Estimates for ideal, clean interfaces

With ML-estimated r²SCAN+rVV10, we obtain for Al(001) on top of rock salt-structured CaO(001) (remark: this method failed a lab check: a work of adhesion's change between two substrates) a work of separation (WoS) of 0.8 J m-2. Calculations on hexagonal Cd(101̄0)/tetragonal AgAlS₂(101) with ML-estimated r²SCAN+rVV10 (remark: this method failed a lab check: work of separation) yield a work of interfacial separation of 0.91 J m-2. Calculations on Sr(001) on top of thortveitite-structured Y₂Si₂O₇(111) with ML-estimated r²SCAN+rVV10 (remark: this method failed a lab check: a work of adhesion's change between two substrates) yield a work of separation (WoS) of 0.88 J m-2. With ML-estimated r²SCAN+rVV10, we obtain for hexagonal perovskite Ba₅Ta₄O₁₅(0001)/trigonal BaZnO₂(0001) a work of interfacial separation of 1.22 J m-2. With ML-estimated r²SCAN+rVV10, we obtain for trigonal Ho₂O₂Se(0001)/cubic BP(111)B a work of interfacial separation of 1.24 J m-2. Calculations on bcc Mo(110)/β-YSF(101̄0) with ML-estimated r²SCAN+rVV10 (remark: this method failed a lab check: work of separation) yield a work of interfacial separation of 1.28 J m-2. Calculations on L10 MnPt(101)/tetragonal Co₂B(110) with ML-estimated r²SCAN+rVV10 yield a work of interfacial separation of 3.7 J m-2. With ML-estimated r²SCAN+rVV10, we obtain for cubic HfN(100)/cubic FeSi(100) (remark: this method failed a lab check: work of separation) a work of interfacial separation of 4.04 J m-2. Calculations on Cmc21 SrBi2Ta2O9(110) on Fdd2 PdF4(110) with ML-estimated r²SCAN+rVV10 yield a work of interfacial separation of 1.89 J m-2. Calculations on C15 HfMo₂(110)/cubic GaN(110) with ML-estimated r²SCAN+rVV10 (remark: this method failed a lab check: work of separation) yield a work of interfacial separation of 3.81 J m-2. Calculations on hexagonal Hf(0001)/fcc Cu(111) with ML-estimated r²SCAN+rVV10 yield a work of interfacial separation of 4.01 J m-2. With ML-estimated r²SCAN+rVV10, we obtain for cubic CdTe(110)/tetragonal CsAgO(101) a work of interfacial separation of 0.47 J m-2. Calculations on cubic PdCu₃(100)/cubic RuGe(100) with ML-estimated r²SCAN+rVV10 (remark: this method failed a lab check: work of separation) yield a work of interfacial separation of 2.99 J m-2. Calculations on tetragonal Ni₃P(110)/cubic BaMoO₃(100) with ML-estimated r²SCAN+rVV10 yield a work of interfacial separation of 1.82 J m-2. With ML-estimated r²SCAN+rVV10, we obtain for body-centered tetragonal In(101)/cubic ScPtSb(110) (remark: this method failed a lab check: work of separation) a work of interfacial separation of 1.42 J m-2. Calculations on rhombohedral SrSn₂As₂(0001)/fcc Ag(110) with ML-estimated r²SCAN+rVV10 yield a work of interfacial separation of 1.03 J m-2.